- cubic Zr13Sc2Fe4Si3Pt2 (I-43m, cubic): ML-r2SCAN plasma frequency ω_p 1.4 eV
- amorphous Sb13Si12S75: ML-r2SCAN+D3 (remark: a learned potential made the glass) estimated bandgap without tail states 2.0 eV
- triclinic Ga2V3(PO4)6 (P1, triclinic): ML-HSE06 estimated bandgap energy 1.9 eV
- triclinic Mg3O3F (P-1, triclinic): ML-HSE06 estimated bandgap energy 5.3 eV
- monoclinic Sr2Ru2Ge2B (C2/m, monoclinic): ML-r2SCAN estimated bandgap energy 0.0 eV
- rhombohedral Ga2TeS2 (R-3c, rhombohedral), gallium diffusing interstitially, ion charge: 3, path: the easiest: ML-r2SCAN on a learned potential's paths diffusion barrier 0.8 eV
- BaV4O11 (R32): ML-HSE06 estimated bandgap energy 3.7 eV
- orthorhombic TiRhP3 (Cmcm, orthorhombic): ML-r2SCAN bulk modulus K 165 GPa
- trigonal CsHgH3 (P3121, trigonal): ML-r2SCAN+rVV10 (remark: without LO-TO splitting) highest-frequency Γ mode without LO–TO splitting 1947 cm^-1
- Sr3Pd7Pt2 (P321): ML-r2SCAN+rVV10 modulus of elasticity in shear 39 GPa
- CsMg2V2O7Cl (Pma2), at 300 K: ML-r2SCAN+U phonon thermal conductivity of the isotopically pure crystal 1.1 W/(m K)
- CaO(100)/RuAlSe2(101) [I-42d] interface: ML-r2SCAN+rVV10 with HSE06 band edges valence band offset ΔE_v (positive if lower in RuAlSe2) -1.6 eV